crystal & functional & remark & result \\
\hline
a-Ga₀.₅Sc₀.₅O₀.₉₁N₀.₃₉ on gallium nitride & ML-r2SCAN with hybrid band edges & a learned potential made the glass; this method failed a lab check & ΔEc (Ga₀.₅Sc₀.₅O₀.₉₁N₀.₃₉ relative to GaN) 0.84 eV \\
a-BYO₃ on gallium arsenide & ML-r2SCAN with hybrid band edges & a learned potential made the glass; this method failed a lab check & ΔEc (BYO₃ relative to GaAs) 2.72 eV \\